Estimated by a model fitted to DFT

Crystal	Theory	Remark	Result
P213 PdGa(100) on Pm-3n V3Si(110)	ML-estimated r²SCAN+rVV10	-	interface separation energy 3.91 J/m2
cubic iron(110) deposited on trigonal MgAl2C2(0001)	ML-estimated r²SCAN+rVV10	this method failed a lab check: work of separation	interface separation energy 2.36 J/m2
tetragonal Ba2Nb5O9(001) deposited on γ-Ni(111)	ML-estimated r²SCAN+rVV10	-	interface separation energy 1.98 J/m2
hexagonal AuSn(10-10) deposited on cubic aluminum arsenide (100)	ML-estimated r²SCAN+rVV10	this method failed a lab check: work of separation	interface separation energy 1.49 J/m2
hexagonal magnesium(10-10) deposited on chalcopyrite copper aluminum ditelluride (103)	ML-estimated r²SCAN+rVV10	this method failed a lab check: work of separation	interface separation energy 0.96 J/m2
hexagonal samarium(0001) deposited on titanium disilicide (021) (Cmcm)	ML-estimated r²SCAN+rVV10	-	interface separation energy 3.01 J/m2
I4/mmm ZrAl3(001) on Fm-3m KBr(100)	ML-estimated r²SCAN+rVV10	this method failed a lab check: work of separation	interface separation energy 0.27 J/m2
Pm-3m LiTl(111) on P63/mmc Sr(10-11)	ML-estimated r²SCAN+rVV10	-	interface separation energy 1.45 J/m2
Mn5Si3-type pentatitanium trisilicide (0001) deposited on trigonal CaZn2As2(0001)	ML-estimated r²SCAN+rVV10	this method failed a lab check: work of separation	interface separation energy 2.89 J/m2
Fddd TiGe2(001) on P-3m1 BaMg2Sb2(0001)	ML-estimated r²SCAN+rVV10	this method failed a lab check: work of separation	interface separation energy 1.48 J/m2
Pm-3m YbIn(111) on P3121 BeF2(10-11)	ML-estimated r²SCAN+rVV10	this method failed a lab check: work of separation	interface separation energy 1.01 J/m2
lithium(110)/silica(111) (α-cristobalite structure)	ML-estimated r²SCAN+rVV10	this method failed a lab check: a work of adhesion's change between two substrates	work of interfacial separation per unit area 1.44 J/m2
nickel(111)/tantalum pentoxide (100) (B-type pentoxide type)	ML-estimated r²SCAN+rVV10	this method failed a lab check: a work of adhesion's change between two substrates	work of interfacial separation per unit area 1.22 J/m2
cubic LaRh2(100) deposited on cubic YZn(100)	ML-estimated r²SCAN+rVV10	-	interface separation energy 3.38 J/m2
Bi(0001) on MgF2(100) (rutile structure)	ML-estimated r²SCAN+rVV10	this method failed a lab check: a work of adhesion's change between two substrates	work of interfacial separation per unit area 0.2 J/m2
face-centered cubic palladium(111) deposited on tetragonal pentamolybdenum trisilicide (101)	ML-estimated r²SCAN+rVV10	-	interface separation energy 4.63 J/m2
I4/mcm Co2B(101) on I4/mcm Hf2Si(101)	ML-estimated r²SCAN+rVV10	-	interface separation energy 4.29 J/m2
P6/mmm NbAu2(11-20) on P42/mnm IrO2(100)	ML-estimated r²SCAN+rVV10	-	interface separation energy 3.48 J/m2
trigonal Co2AlSi2(01-11) deposited on cubic thorium dioxide (110)	ML-estimated r²SCAN+rVV10	this method failed a lab check: work of separation	interface separation energy 1.2 J/m2
hexagonal PtSb(10-10) deposited on hexagonal strontium(0001)	ML-estimated r²SCAN+rVV10	-	interface separation energy 1.91 J/m2
inverse perovskite Ti3InN(111) deposited on hexagonal nickel antimonide (10-11)	ML-estimated r²SCAN+rVV10	-	interface separation energy 3.08 J/m2
rock-salt niobium nitride (100) deposited on hexagonal cadmium sulfide (11-20)	ML-estimated r²SCAN+rVV10	this method failed a lab check: work of separation	interface separation energy 0.92 J/m2
cubic perovskite potassium magnesium hydride (110) deposited on monoclinic Gd3BiO3(100)	ML-estimated r²SCAN+rVV10	-	interface separation energy 1.26 J/m2
cobalt aluminide (110)/lithium phosphate (110) (lithiophosphate type)	ML-estimated r²SCAN+rVV10	this method failed a lab check: a work of adhesion's change between two substrates	work of interfacial separation per unit area 0.52 J/m2
CuAu(101) on ScN(001) (rock salt structure)	ML-estimated r²SCAN+rVV10	this method failed its lab check	work of interfacial separation per unit area 1.28 J/m2
fcc copper(111) deposited on cubic antiperovskite K3OI(100)	ML-estimated r²SCAN+rVV10	this method failed a lab check: work of separation	interface separation energy 1.02 J/m2
hexagonal sodium arsenide (0001) deposited on trigonal calcium iodide (0001)	ML-estimated r²SCAN+rVV10	-	interface separation energy 0.17 J/m2
cubic rubidium auride oxide (110) deposited on NaCl-type potassium hydride (100)	ML-estimated r²SCAN+rVV10	-	interface separation energy 0.23 J/m2
hexagonal rhenium(10-10) deposited on rhombohedral alumina(01-12)	ML-estimated r²SCAN+rVV10	this method failed a lab check: work of separation	interface separation energy 1.59 J/m2
face-centered cubic gold(110) deposited on yellow thallium iodide (111)	ML-estimated r²SCAN+rVV10	this method failed a lab check: work of separation	interface separation energy 0.79 J/m2
P6/mmm ThNi2(0001) on P4/nmm AgLaOS(001)	ML-estimated r²SCAN+rVV10	this method failed a lab check: work of separation	interface separation energy 2.34 J/m2
AlB2-type ytterbium disilicide (10-11) deposited on trigonal zirconium diselenide (0001)	ML-estimated r²SCAN+rVV10	this method failed a lab check: work of separation	interface separation energy 0.66 J/m2